Estimates, from a fitted model

# ML-estimated bandgap [electronvolts]; ML-estimated shear modulus [GPa]; ML-estimated highest phonon frequency [cm⁻¹]
Cu2LaNb2S7 is 0.94 33.3 411
LaCu₂O₄ is 0.84 50 632
ordered AgSe₀.₅S₁.₅ is 1.85 10.9 412
AgAl₀.₉₈Ga₀.₀₂Te₂ is 2.19 17.0 318
Ga₂SbSe₄I₇ is 1.85 7.0 284
FeSb₁.₇La₀.₃Te is 0.13 47.6 238
Zn₅.₅₁GaSn₀.₄₉O₈ is 3.02 49.8 652
Sr₃MnSb₂O₉ (No. 15) is 2.84 59 742